BaIn2 (No. 3) / ML-r2SCAN / longitudinal speed of sound: 3.21 km/s
AsBiHg (No. 12) / ML-r2SCAN+rVV10 / longitudinal speed of sound: 2.26 km/s